Estimates for ideal, clean interfaces

- Sc-terminated ScB2(0001)/Ta(110) interface: ML-estimated r²SCAN+rVV10 (remark: this method has passed no lab check, and failed one on pairs that react) interface separation energy 3.59 J/m²